Compound & Symmetry & Functional & Remark & Result \\
\hline
YCuTeO6 & P-31c & ML-DFT-r2SCAN & - & hole eff. mass 5.9 mₑ \\
LaGe/AlN(0001) contact & - & ML-r2SCAN with HSE06 band edges & this method failed a lab check & Schottky barrier height for electrons 1.91 eV \\
lithium titanosilicate (Li2TiSiO5) & P4/nmm, tetragonal & ML-DFT-r2SCAN & - & B_0 116 GPa \\
amorphous 58.3SiO2-35.4SrO-4.2Sc2O3-2.1TiO2 (mol%) & - & ML-DFT-HSE06 & a learned potential made the glass & predicted band gap including tail states 5.20 eV \\
RbAlP2O7 & P-1 & ML-DFT-r2SCAN & - & shear modulus 43.3 GPa \\
Pd(001) on V2C(111) (ζ-Fe2N structure) & - & ML-r2SCAN+rVV10 & this method failed a lab check & separation work 4.25 J m⁻² \\
CaPb3V8O24 & P-1, triclinic & ML-DFT-HSE06 & - & ΔH_f -2.29 eV per atom \\
interface of Al0.5625Ga0.4375As0.1875P0.8125 with In0.1875Al0.125Ga0.6875P, coherently strained to (001)-oriented GaP & - & ML-HSE06 + SOC & this method failed a lab check & valence band discontinuity ΔE_v (positive if higher in Al0.5625Ga0.4375As0.1875P0.8125) -0.18 eV \\